# A fitted model's guesses for known or invented materials

Within ML-PBEsol, GaHf<sub>5</sub>La<sub>3</sub>S<sub>10</sub>Se<sub>3</sub> in C2/m is found to have a density ρ of 6.1 g/cm3.
Ca<sub>2</sub>HfO<sub>6</sub>Zr in P2<sub>1</sub>/c was studied in ML-r2SCAN, where its RI equals 2.0.
CaUO4 in Pbcm was studied in ML-HSE06, where its optical reflectivity at photon energies below E<sub>g</sub> equals 0.11.
Mg<sub>2</sub>O<sub>3</sub>Zn in Immm was studied in ML-r2SCAN shifted to the HSE06 gap, where its E<sub>onset</sub> (direct absorption, α = 1/μm) equals 5.5 eV.
a hexagonal TaB<sub>2</sub> (10-11)/rhombohedral CaPtF<sub>6</sub> (11-20) junction was studied in ML-r2SCAN+rVV10, where its interface dipole equals -1.5 eV.
CuGa<sub>2</sub>Li in Fm-3m was studied in ML-r2SCAN, where its density ρ equals 6.3 g/cm3.
Within ML-r2SCAN, B<sub>2</sub>CCaNiPt in I-4m2 is found to have a longitudinal elastic wave velocity (v<sub>l</sub>) of 6.1 km s⁻¹.
AuO<sub>4</sub>V in P-1 (at 300 K) was studied in ML-r2SCAN, where its ω at 50% κ<sub>ph</sub> accumulation equals 48 cm-1.
Within ML-r2SCAN, Cu<sub>5</sub>Sb<sub>3</sub>Sc in Cmcm is found to have a root mean square (RMS) electron velocity on the Fermi surface of 5.6 ×10⁵ m/s.
Within ML-r2SCAN, GaSn<sub>3</sub>Y<sub>2</sub> in Fmmm is found to have a 550 nm reflectance of 60 %.
C<sub>14</sub>H<sub>12</sub>V<sub>2</sub>O<sub>4</sub>SZn in P-1 was studied in ML-r2SCAN+rVV10, where its energy separation to the next conduction band equals 0.0 eV.
Ag<sub>2</sub>Ca<sub>8</sub>Cu in C2/m was studied in ML-r2SCAN, where its 550 nm reflectance equals 71 %.